Predictions of a model fitted to DFT for possibly hypothetical materials (not first-principles results).

ML-r²SCAN gives TaPt2 on ZnS(110) an interfacial energy of 1.52 J/m2.